Estimates from a network trained on simulations (not first-principles results)

Sc2SrS4 (space group P21/c), (11-1) surface; ML-r2SCAN meta-GGA; ionization energy: 5.58 eV
lithium bromide LiBr (space group Cmcm), (0 0 1)-oriented surface; ML-r2SCAN+rVV10; ionization energy: 7.17 eV
cadmium aluminum sulfide CdAl$_2$S$_4$ (space group R-3m), (10-11)-oriented surface; ML-r2SCAN meta-GGA; ionization energy: 5.76 eV
Al$_2$InZnSiN$_5$ (1 0 1) (space group P2$_1$); ML-r2SCAN meta-GGA; ionization energy: 5.32 eV
MgAl6O10 (space group Cm), (010) surface; ML-r2SCAN meta-GGA; ionization energy: 6.45 eV
LiMn2InTe4 (space group I-42m), (102) surface; ML-r2SCAN meta-GGA; ionization energy: 5.54 eV
magnesium molybdenum nitride Mg$_6$MoN$_6$ (space group R-3), (11-20)-oriented surface; ML-r2SCAN+rVV10; ionization energy: 3.69 eV
lithium yttrium sulfide Li$_5$YS$_4$ (space group Immm), (1 0 0)-oriented surface; ML-r2SCAN+rVV10; ionization energy: 5.30 eV